Machine-learning estimates, not calculations

crystal, system, theory, binding energy (positive if they attract) (Fermi level at the host's own trapped hole's level) [eV]
polar orthorhombic HfO2, Ti replacing a Hf atom beside Lu on the Hf site, ML-HSE06, 0.05